amorphous Sb–Te–Se–S (30 at.% Sb, 37 at.% Te, 7 at.% Se and 26 at.% S) by ML-r2SCAN+rVV10 (remark: a learned potential made the glass) => Young's modulus 20.5 GPa
K4VIr (P2_12_12, #18) by ML-r2SCAN => Drude plasma energy ħΩ_p 1.74 eV
amorphous Ge–As–Sb–Te (8 at.% Ge, 5 at.% As, 14 at.% Sb and 73 at.% Te) by ML-r2SCAN+rVV10 (remark: a learned potential made the glass) => Young's modulus 20.4 GPa
HoHfSi (P4/nmm, #129) by ML-r2SCAN (remark: 4f levels left out) => predicted band gap 0.00 eV
V4TiFe5 (P4/mmm, #123) by ML-r2SCAN => Drude plasma energy ħΩ_p 4.50 eV
SrTiTeO6 (P-31c, #163) by ML-HSE06 (remark: without LO-TO splitting) => ω_max(Γ) 730 cm-1
V-terminated VB2(0001) (aluminium diboride type)–Sn(100) interface by ML-r2SCAN+rVV10 (remark: this method failed a lab check) => work of separation 3.45 J m⁻²
Li2BeBr4 (I-42m) by ML-r2SCAN+rVV10 => predicted band gap 5.76 eV
Hf2Zr3Sc3Si6C2 (P3m1, #156) by ML-r2SCAN => enthalpy of formation -0.85 eV atom⁻¹
amorphous AlMgOx (Al:Mg = 79:21) by ML-r2SCAN with HSE06's shift (remark: a learned potential made the glass; this method failed a lab check) => predicted band gap energy by the Tauc method 5.23 eV
In5Sn2Bi4 (P2/m) by ML-r2SCAN+rVV10 => enthalpy of formation 0.07 eV atom⁻¹
SrAgAu2Ga (I-4m2), (001) surface by ML-r2SCAN => E_vac − EF 3.10 eV
BaAuGe3 (I4mm), (112) surface by ML-RPBE => RPBE-calculated adsorption energy E_ads for OOH 2.78 eV
film of W5Si3 on Si(100), with Sc segregation by ML-r2SCAN with HSE06 band edges (remark: this method failed a lab check) => Ec − EF at the interface 0.41 eV
amorphous Nb–As–Te (13 at.% Nb, 38 at.% As and 49 at.% Te) by ML-r2SCAN+rVV10 (remark: a learned potential made the glass) => mass per unit volume 5.36 g/cc
BaSc2Te4 (P2/c, #13) by ML-rev-vdW-DF2 => predicted band gap 0.35 eV